Surrogate-model predictions

[surrogate r2SCAN+rVV10] D022 NbGa3(001) on a monoclinic PbTi3O7(001) substrate (remark: this method failed a lab check: work of separation): work of separation = 1.51 J/m²
[surrogate r2SCAN+rVV10] Fd-3m LiGa(111) on Pm-3m HoTl(100): work of separation = 1.76 J/m²